Surrogate-model predictions

Q: What does surrogate HSE06 give for the Ta-on-Hf substitution and the Li interstitial on neighbouring sites in monoclinic HfO2 (remark: shallow levels aren't counted)?
A: The (+2/+1) level measured from the valence band maximum is 4.24 eV.

Q: What does surrogate HSE06 give for Sr on Hf's site next to a vacancy of O in hafnon, HfSiO4 (remark: shallow levels aren't counted)?
A: The thermodynamic charge transition level (+2/0) from the valence band is 0.53 eV.

Task: estimate the ML-predicted HSE06 result for the first-neighbour pair formed by B on the Sc sublattice and interstitial Mn in bixbyite Sc2O3 (remark: shallow levels aren't counted).
Answer: transition level above valence band (+4/+3) 1.09 eV

Q: What does surrogate HSE06 give for the Ga_Ge substitutional defect in the first coordination shell of one Mo atom in place of a host Ge atom in rutile GeO2 (remark: shallow levels aren't counted)?
A: The transition level for +1/0 relative to the VBM is 2.68 eV.

Q: What does ML-predicted HSE06 give for a single Ti atom replacing Zr and substitutional Cd on the Zr site on neighbouring sites in monoclinic ZrO2 (remark: shallow levels aren't counted)?
A: The E(0/-1) − E_VBM is 1.19 eV.

Task: estimate the estimated HSE06 result for the nearest-neighbour pair of interstitial C and substitutional Ga on the Mg site in MgO [Fm-3m] (remark: shallow levels aren't counted).
Answer: location of ε(-1/-2) above the valence band edge 6.24 eV

Task: estimate the ML-HSE06 result for Te in place of one N atom next to interstitial Ga in wurtzite GaN (remark: shallow levels aren't counted).
Answer: transition level above valence band (+4/+2) 1.51 eV

Q: What does ML-HSE06 give for the nearest-neighbour pair of Zn occupying one C site and the Mg_Si substitutional defect in 4H-SiC [P63mc] (remark: shallow levels aren't counted)?
A: The thermodynamic charge transition level (-2/-3) from the valence band is 2.69 eV.

Task: estimate the ML-estimated HSE06 result for a nearest-neighbor pair of substitutional Ti on the O sublattice and Sr on the Ti site in rutile TiO2 (remark: shallow levels aren't counted).
Answer: +4/+2 charge-state transition energy above the VBM 2.02 eV

Task: estimate the estimated HSE06 result for Sb substituting for In next to Sn substituting for Zn in InGaZnO4 [P2/m] (an ordered alloy) (remark: shallow levels aren't counted).
Answer: ε(+3/+2) − E_V 2.65 eV

Task: estimate the ML-HSE06 result for a vacant indium site beside rhenium in place of one indium atom in bixbyite In2O3 (remark: shallow levels aren't counted).
Answer: transition level above valence band (+4/+3) 0.83 eV

Q: What does ML-predicted HSE06 give for the F_Sb substitutional defect and an interstitial Li atom side by side in zinc-blende GaSb (remark: shallow levels aren't counted)?
A: The thermodynamic charge transition level (+1/-1) from the valence band is 0.37 eV.

Q: What does ML-HSE06 give for a nearest-neighbor pair of a C atom at an interstitial site and Zr replacing an Al atom in α-Al2O3 [R-3c] (remark: shallow levels aren't counted)?
A: The location of ε(+5/+3) above the valence band edge is 1.5 eV.

Task: estimate the ML-predicted HSE06 result for an interstitial Cu atom and a single Te atom replacing Si side by side in silicon (remark: shallow levels aren't counted).
Answer: +1/0 level relative to the VBM 1.01 eV

Task: estimate the ML-predicted HSE06 result for interstitial Cu in the first coordination shell of the Sn_Al substitutional defect in rhombohedral LaAlO3 (remark: shallow levels aren't counted).
Answer: thermodynamic charge transition level (+4/+3) from the valence band 0.34 eV

Q: What does ML-HSE06 give for the P-on-Si substitution directly beside the Na_i defect in β-Si3N4 [P63/m] (remark: shallow levels aren't counted)?
A: The (0/-2) level measured from the valence band maximum is 4.37 eV.

Task: estimate the estimated HSE06 result for Sc on the Si site next to interstitial F in zinc-blende SiGe [F-43m] (an ordered alloy) (remark: shallow levels aren't counted).
Answer: 0/-2 charge-state transition energy above the VBM 0.73 eV

Q: What does ML-HSE06 give for Ca substituting for Hf next to a single As atom replacing Zr in HfZrO4 [Pc] (an ordered alloy) (remark: shallow levels aren't counted)?
A: The E(-3/-5) − E_VBM is 5.04 eV.

Q: What does ML-HSE06 give for C occupying one O site with La at a site normally held by Y as its nearest neighbour in cubic Y2O3 [Ia-3] (remark: shallow levels aren't counted)?
A: The position of the -1/-2 level above the VBM is 3.9 eV.

Q: What does surrogate HSE06 give for one O atom in an interstitial position and Nb occupying one In site on neighbouring sites in zinc-blende InP (remark: shallow levels aren't counted)?
A: The transition level for +1/0 relative to the VBM is 0.99 eV.

Q: What does ML-estimated HSE06 give for one As atom in place of a host C atom as a nearest neighbour of an extra Fe atom between lattice sites in cubic diamond (C) (remark: shallow levels aren't counted)?
A: The 0/-1 ionization level above the VBM is 4.66 eV.

Q: What does estimated HSE06 give for the La_Ca-Se_F pair in CaF2 [Fm-3m] (remark: shallow levels aren't counted)?
A: The thermodynamic +3/+2 level above the valence band is 1.53 eV.

Task: estimate the estimated HSE06 result for interstitial Be paired with an extra, interstitial Cu atom in α-quartz SiO2 (remark: shallow levels aren't counted).
Answer: ε(+1/-1) − E_V 6.51 eV

Q: What does estimated HSE06 give for substitutional S on the N sublattice beside substitutional Mn on the Al sublattice in wurtzite AlN [P63mc] (remark: shallow levels aren't counted)?
A: The ε(+1/0) − E_V is 1.79 eV.

Q: What does estimated HSE06 give for tin substituting for zirconium beside an indium atom occupying a zirconium site in zircon, ZrSiO4 (remark: shallow levels aren't counted)?
A: The (+1/0) level measured from the valence band maximum is 0.17 eV.

Q: What does ML-HSE06 give for the first-neighbour pair formed by Ni occupying one Ga site and substitutional C on the O site in β-Ga2O3 (remark: shallow levels aren't counted)?
A: The transition level above valence band (+3/+1) is 2.72 eV.

Q: What does estimated HSE06 give for carbon substituting for tin next to substitutional tellurium on the oxygen sublattice in rutile SnO2 (remark: shallow levels aren't counted)?
A: The transition level above valence band (+6/+4) is 0.41 eV.

Q: What does surrogate HSE06 give for a nearest-neighbor pair of a Fe atom at an interstitial site and interstitial Fe in 2H-MoS2 [P63/mmc] (remark: shallow levels aren't counted)?
A: The +2/+1 level relative to the VBM is 0.92 eV.

Task: estimate the estimated HSE06 result for a nearest-neighbor pair of substitutional Zn on the B sublattice and a Ti_B substitution in zinc-blende BAs (remark: shallow levels aren't counted).
Answer: transition level above valence band (0/-1) 1.5 eV

Task: estimate the ML-predicted HSE06 result for In on B's site next to interstitial B in h-BN [P63/mmc] (remark: shallow levels aren't counted).
Answer: transition level above valence band (0/-1) 3.87 eV